{"formula": "amorphous SiO2/HfO2 interface modified by an oxide layer of 75 at.% Th and 25 at.% P on a cation basis", "xc": "ML-DFT (r2SCAN)", "remark": "a learned potential made the glass; this method failed a lab check; the HfO2 is largely crystalline", "threshold-voltage change (ΔV_TH) [V]": -0.41}
{"formula": "amorphous SiO2/HfO2 stack with a layer of cerium oxide at a cation areal density of 10.9×10¹⁴ cm⁻²", "xc": "ML-DFT (r2SCAN)", "remark": "a learned potential made the glass; this method failed a lab check; the HfO2 is largely crystalline", "threshold-voltage change (ΔV_TH) [V]": -0.49}
{"formula": "amorphous SiO2/HfO2 interface modified by an oxide layer of 75 at.% Yb and 25 at.% Mo on a cation basis", "xc": "ML-DFT (r2SCAN)", "remark": "a learned potential made the glass; this method failed a lab check; the HfO2 is largely crystalline", "threshold-voltage change (ΔV_TH) [V]": -0.15}
{"formula": "amorphous SiO2/HfO2 interface modified by an oxide layer of 75 at.% Al and 25 at.% Tm on a cation basis", "xc": "ML-DFT (r2SCAN)", "remark": "a learned potential made the glass; this method failed a lab check; the HfO2 is largely crystalline", "threshold-voltage change (ΔV_TH) [V]": 0.03}
{"formula": "amorphous SiO2/HfO2 interface modified by an oxide layer of 50 at.% Sm and 50 at.% Eu on a cation basis", "xc": "ML-DFT (r2SCAN)", "remark": "a learned potential made the glass; this method failed a lab check; the HfO2 is largely crystalline", "threshold-voltage change (ΔV_TH) [V]": -0.46}
{"formula": "amorphous SiO2/HfO2 interface modified by an oxide layer of 75 at.% Rb and 25 at.% Sn on a cation basis", "xc": "ML-DFT (r2SCAN)", "remark": "a learned potential made the glass; this method failed a lab check; the HfO2 is largely crystalline", "threshold-voltage change (ΔV_TH) [V]": -1.62}
{"formula": "amorphous SiO2/HfO2 interface modified by an oxide layer of 50 at.% Ac and 50 at.% Eu on a cation basis", "xc": "ML-DFT (r2SCAN)", "remark": "a learned potential made the glass; this method failed a lab check; the HfO2 is largely crystalline", "threshold-voltage change (ΔV_TH) [V]": -0.55}
{"formula": "amorphous SiO2/HfO2 interface modified by an oxide layer of 75 at.% Gd and 25 at.% Yb on a cation basis", "xc": "ML-DFT (r2SCAN)", "remark": "a learned potential made the glass; this method failed a lab check; the HfO2 is largely crystalline", "threshold-voltage change (ΔV_TH) [V]": -0.42}
{"formula": "amorphous SiO2/HfO2 with an oxide layer of 75% Tb and 25% B", "xc": "ML-DFT (r2SCAN)", "remark": "a learned potential made the glass; this method failed a lab check; the HfO2 is largely crystalline", "threshold-voltage change (ΔV_TH) [V]": -0.33}
{"formula": "a-SiO2/a-HfO2 interface with CsO_x interlayer", "xc": "ML-DFT (r2SCAN)", "remark": "a learned potential made the glass; this method failed a lab check; the HfO2 is largely crystalline", "threshold-voltage change (ΔV_TH) [V]": -2.19}
{"formula": "amorphous SiO2/HfO2 interface modified by an oxide layer of 50 at.% Ta and 50 at.% Hg on a cation basis", "xc": "ML-DFT (r2SCAN)", "remark": "a learned potential made the glass; this method failed a lab check; the HfO2 is largely crystalline", "threshold-voltage change (ΔV_TH) [V]": -0.61}
{"formula": "amorphous SiO2/HfO2 interface modified by an oxide layer of 75 at.% Pm and 25 at.% Sc on a cation basis", "xc": "ML-DFT (r2SCAN)", "remark": "a learned potential made the glass; this method failed a lab check; the HfO2 is largely crystalline", "threshold-voltage change (ΔV_TH) [V]": -0.47}